Machine-learning estimates for possibly hypothetical materials (not simulated directly).

MgIr6 [P4/nbm, tetragonal] was studied in ML-r2SCAN, where its highest plasma frequency equals 5.28 eV.